To the reader: each result here is what a machine-learned model estimates the named functional would give, not a calculation or measurement. Some random noise has been added.

We consider a single Li interstitial where amorphous Si0.9Ge0.1O2 meets Si(100) (remark: an idealized interface; a learned potential made the glass), for which the ML-estimated DFT (r2SCAN) segregation energy (energy change on moving the dopant from inside the semiconductor to its most stable interface site) is -3.0 eV.
Q: What is the ML-estimated DFT (r2SCAN) solute segregation energy (energy with the dopant at its preferred interface site less that with it in the semiconductor) for a single Al atom replacing Si at the interface that Si(100) forms with amorphous Al0.6Si0.4O1.7 (remark: an idealized interface; a learned potential made the glass)? A: -1.1 eV.
Modelling interstitial Mo at the interface of amorphous Sc0.9Hf0.1O1.55 on Si(100) (remark: an idealized interface; a learned potential made the glass) with ML-estimated DFT (r2SCAN), one finds that the segregation energy (negative when the best interface site is more stable than a site inside the semiconductor) is 0.1 eV.
For interstitial C in the interfacial region of LaGe (relaxed from COD 7222537)/Si(110) (remark: an idealized interface), we find the ML-estimated DFT (r2SCAN) bulk-to-interface transfer energy (dopant energy at the best interface site minus that in the semiconductor) to be -2.4 eV.
Note that the ML-estimated DFT (r2SCAN) interfacial dopant segregation energy for substitutional Zn on the Ge site at the plane of contact between AuGa and Ge(110) (remark: an idealized interface) is 0.1 eV.
Applied to an interstitial Pt atom at the interface that Si(111) forms with Yb3Ge5 (AlB2 type with ordered vacancies) (remark: an idealized interface), ML-estimated DFT (r2SCAN) gives the minimum segregation energy (interface minus semiconductor interior, at the most favourable site) as about -1.9 eV.
As for the NiAs2/Ge(100) heterointerface hosting one W atom in an interstitial position (remark: an idealized interface), the segregation energy with ML-estimated DFT (r2SCAN) comes out at about -3.3 eV.
When the Sr (fcc)/SiGe(100) heterointerface hosting a substitutional In atom (remark: an idealized interface) is treated with ML-estimated DFT (r2SCAN), the segregation energy per atom (most stable interface position minus a position inside the semiconductor) is -1.5 eV.
With ML-estimated DFT (r2SCAN), the segregation energy (dopant energy at the best interface site minus that inside the semiconductor) for a substitutional Be atom at the ErSi/Ge(100) interface (remark: an idealized interface) is -0.71 eV.
The ML-estimated DFT (r2SCAN) value of the interface segregation energy for a single Au interstitial sitting between the Re (hcp) film and the Si(110) surface (remark: an idealized interface) is -2.6 eV.
If ML-estimated DFT (r2SCAN) is used for an interstitial Mo atom at the junction of Gd (hcp) and SiGe(100) (remark: an idealized interface), the resulting interface segregation energy (lowest-energy interface site minus semiconductor bulk site) is -4.7 eV.
[ML-estimated DFT (r2SCAN)] The best-site segregation energy (interface minus semiconductor interior) for an interface between ZrGe (FeB type) and Si(100) containing a single Mo interstitial (remark: an idealized interface) is about -2.91 eV.
